Surrogate-model predictions

Within estimated r2SCAN+rVV10, the Li(100)/TaNi3(010) interface is found to have a W_sep of 2.72 J/m2.
Within estimated r2SCAN+rVV10, Fd-3m TiW(111) [bcc (111)] on P-3m1 CaCd2As2(10-11) (remark: this method failed a lab check: work of separation) is found to have a W_sep of 2.53 J/m2.
Within estimated r2SCAN+rVV10, the Tc(10-11)/Tb(10-10) interface is found to have a W_sep of 3.91 J/m2.
Within estimated r2SCAN+rVV10, the TaSi2(10-11)/HfW2(111) interface is found to have a W_sep of 4.8 J/m2.
Within estimated r2SCAN+rVV10, the Ir2P(111)/LaNbO4(110) interface (remark: this method failed a lab check: work of separation) is found to have a W_sep of 1.05 J/m2.
the HfGe2(021)/SrS2(112) interface was studied in estimated r2SCAN+rVV10 (remark: this method failed a lab check: work of separation), where its W_sep equals 0.97 J/m2.
the TiAl3(001)/Nb3Au(100) interface was studied in estimated r2SCAN+rVV10, where its W_sep equals 4.17 J/m2.
Fm-3m Al(100) on Fd-3m Mg2GeO4(110) was studied in estimated r2SCAN+rVV10 (remark: this method failed a lab check: work of separation), where its W_sep equals 2.14 J/m2.
the PtCoO2(0001)/Ge2As2Te5(0001) interface was studied in estimated r2SCAN+rVV10 (remark: this method failed a lab check: work of separation), where its W_sep equals 3.08 J/m2.
Within estimated r2SCAN+rVV10, the Y2C(10-14)/InAs(110) interface (remark: this method failed a lab check: work of separation) is found to have a W_sep of 1.57 J/m2.
Within estimated r2SCAN+rVV10, the CrO2(101)/Be(10-10) interface is found to have a W_sep of 3.08 J/m2.
the InGaO3(11-20)/SnSe(010) [Cmcm] interface was studied in estimated r2SCAN+rVV10, where its W_sep equals 0.98 J/m2.